Surrogate-model predictions

ML-predicted HSE06 predicts that Mg replacing a Si atom beside an In_C substitution in 4H-SiC (P63mc) has a fixed-charge binding energy for In_C(+2) + Mg_Si(0) → In_C–Mg_Si(+2) of 2.61 eV.
ML-estimated HSE06 predicts that boron substituting for silicon paired with substitutional strontium on the silicon sublattice in α-quartz SiO2 has a binding energy (attraction positive) for B_Si(-1) + Sr_Si(-2) → B_Si–Sr_Si(-3) of -1.16 eV.
ML-HSE06 gives In on O's site next to Sc on Ga's site in InGaZnO4 (P2/m) (an ordered alloy) a binding energy evaluated at mid-gap of 0.39 eV.
ML-predicted HSE06 predicts that Mn on Ga's site next to a vacancy of Ga in zinc-blende GaP (F-43m) has a complex binding energy for total charge -2 of 0.2 eV.
estimated HSE06 gives the 1NN complex of Sn at a site normally held by Ge with a single Sc atom replacing Ge in zinc-blende SiGe (an ordered alloy) a binding energy evaluated at the valence band's top of 0.01 eV.
surrogate HSE06 gives C on O's site next to Si on Ge's site in α-quartz GeO2 (P3121) a stabilization energy of the pair in C_O(+1) + Si_Ge(0) → C_O–Si_Ge(+1) of 0.22 eV.
ML-predicted HSE06 predicts that a complex of Ga on the Sc sublattice and the In_Sc substitutional defect at nearest-neighbour separation in bixbyite Sc2O3 has a charge-conserving binding energy for Ga_Sc(+1) + In_Sc(0) → Ga_Sc–In_Sc(+1) of 0.11 eV.
ML-estimated HSE06 gives boron in place of one hafnium atom paired with fluorine substituting for oxygen in o-HfO2 (Pca21) a binding energy of the pair in charge state -2 of 1.33 eV.
ML-HSE06 gives a nearest-neighbor pair of a fluorine atom at an interstitial site and a copper atom occupying an aluminum site in theta-Al2O3 (C2/m) an energy released by the reaction Cu_Al(0) + F_i(0) → Cu_Al–F_i(0) of 0.79 eV.
ML-HSE06 gives the 1NN complex of the Ni_i defect with La on the Zn sublattice in zinc-blende ZnSe (F-43m) a stabilization energy of the pair in La_Zn(+1) + Ni_i(+2) → La_Zn–Ni_i(+3) of -0.66 eV.
surrogate HSE06 predicts that a Ge_Al substitution next to a Cl_i interstitial in w-AlN has a binding energy (positive if they attract) (Ge_Al(-1) + Cl_i(-1) → Ge_Al–Cl_i(-2)) of 0.5 eV.
estimated HSE06 predicts that interstitial N complexed with vanadium on a lattice site in diamond cubic Si (Fd3̄m) has a complex binding energy (E_F at midgap, positive if bound) of 1.5 eV.